bismuth indium telluride BiIn3Te6 (space group P-31m) by ML-r2SCAN+rVV10 and PBEsol+U → electronic permittivity 14.5
MgV2O2F8 (space group P-1) by ML-r2SCAN+rVV10 → shear modulus 17.2 GPa
cerium vanadium oxide CeV2O7 (space group Cmmm) by ML-r2SCAN+U (remark: without LO-TO splitting) → highest zone-center phonon 1010 cm-1
plutonium ditelluride (space group P4/nmm) by ML-HSE06 → predicted band gap 0.00 eV
amorphous Hf62Mg25Ta13 oxide by ML-r2SCAN+rVV10 (remark: a learned potential made the glass) → density 8.25 g/cm³
H36C25N2O14 (space group P212121) by ML-HSE06 → predicted band gap 4.34 eV
BaO(100) [Fm-3m] covered by Ca2GeO4(100) [Pnma] by ML-r2SCAN+rVV10 with HSE06 band edges → valence offset (film less substrate) -1.91 eV
tungstic oxide (space group P21/m), (10-1) slab by ML-r2SCAN+U → ionization potential 8.72 eV
bismuth nickel sulfide Bi4Ni3S9 (space group C2/m), missing nickel atom, in the growth that favours it most by ML-r2SCAN+rVV10 with HSE06 band edges (remark: further charges may be stable) → formation energy with Fermi level in mid gap 0.86 eV
sodium chromium diphosphate (space group P21), (001) slab, from the bulk band edges by ML-HSE06 → ionization potential 9.18 eV
a-Ti21.4Hf8.9Ta2.6O67.1 by ML-r2SCAN+rVV10 (remark: a learned potential made the glass) → Young's modulus 127 GPa
Bi12SiO20(110) [I23] with a ThRh3(110) [Pm-3m] overlayer by ML-r2SCAN+rVV10 with HSE06 band edges (remark: this method failed a lab check) → electron barrier 1.14 eV